crystal, space group, system, theory, remark, result
triclinic NaSrInF6, P-1, -, ML-DFT-r2SCAN, -, shear modulus 23.4 GPa
monoclinic NiCu2Sn4, C2/m, -, ML-DFT-r2SCAN, -, plasma frequency ω_p 6.23 eV
orthorhombic SrBi2Nb2O9, Cmc21, hydrogen interstitial, ML-r²SCAN with HSE06 band edges, further charges may be stable, donor level (1+/0) above E_v 3.41 eV
triclinic Sr3Gd2Zr2S7O3, P1, -, ML-DFT-r2SCAN, -, estimated band gap 2.06 eV
Np2Ag7Bi11Se16S8, P4122, -, ML-DFT-r2SCAN, -, formation energy from the elements -0.53 eV per atom
hexagonal TiNb4S8, P63/mmc, -, ML-DFT-r2SCAN, -, formation energy from the elements -1.42 eV per atom
amorphous Ge53Ca16Se24Te7, -, -, ML-DFT-r2SCAN, a learned potential made the glass, static k value 22.1
monoclinic RbVOBr4, C2, -, ML-r²SCAN+rVV10, -, electron band mass 3.6 mₑ
"cubic Si(111) with a tetragonal BaMoO4(001) overlayer, lattice match 3", -, -, ML-r²SCAN+rVV10 with HSE06 band edges, -, valence band offset (film relative to the substrate) -4.31 eV
tetragonal BaY2Si2, I4/mmm, (1 0 3) slab, ML-RPBE, -, ΔE_OH* (RPBE) -1.95 eV
S impurity in Co at T = 850 K, -, -, ML-DFT-r2SCAN, -, ΔG_seg (bulk → GB) -1.02 eV
monoclinic Nd7YMn8P8O8, C2, "(1 0 0) slab, from the bulk band edges", ML-DFT-r2SCAN, 4f levels left out, ionisation energy 3.46 eV
3C-SiC(100) contacted by PdSi, -, -, ML-r²SCAN with HSE06 band edges, this method failed a lab check, n-type SBH 0.51 eV
tetragonal RuGa2Al, P42nm, -, ML-DFT-HSE06, -, estimated band gap 0.80 eV
rhombohedral Na3Rh3GeO8, R-3m, -, ML-DFT-r2SCAN, without LO-TO splitting, highest optical phonon frequency at Γ 586 cm⁻¹
hexagonal MgSrGe, P63mc, (10-10) slab, ML-DFT-r2SCAN, -, electron work function 2.29 eV